Estimated by a model fitted to DFT

- 3C-SiC, B on the Si sublattice next to an extra Be atom between lattice sites: surrogate HSE06 binding energy (positive if they attract) (Fermi level at the valence band's top) 2.27 eV